Machine-learning estimates for known or invented materials

ML-HSE06 + SOC predicts that the In0.1875Al0.375Ga0.4375N–InGaN (In content 12.5%) heterointerface on In0.25Ga0.75N(0001) has a predicted bandgap of In0.1875Al0.375Ga0.4375N of 3.00 eV. ML-r2SCAN predicts that Bi2MnS in #12 has a longitudinal speed of sound of 2.42 km s⁻¹.